Calculated results with some random noise added

{"compound": "monoclinic HfO2", "system": "fluorine–niobium complex (F_O–Nb_Hf)", "method": "approximate HSE06", "complex binding energy (energy released on pairing) for F_O^+1 + Nb_Hf^+1 -> (F_O–Nb_Hf)^+2 [eV]": -0.43}
{"compound": "wurtzite GaN", "system": "aluminum–oxygen complex (Al_Ga–O_N)", "method": "approximate HSE06", "complex binding energy (energy released on pairing) for neutral pair from neutral constituents [eV]": -0.15}
{"compound": "diamond cubic Si", "space_group": "Fd-3m", "system": "Au on Si's site next to N on Si's site", "method": "approximate HSE06", "complex binding energy (energy released on pairing) for Fermi level at the valence band maximum [eV]": 1.68}
{"compound": "alpha-Al2O3", "system": "carbon–zirconium complex (C_O–Zr_Al)", "method": "approximate HSE06", "complex binding energy (energy released on pairing) for C_O^-1 + Zr_Al^+1 -> (C_O–Zr_Al)^0 [eV]": 1.53}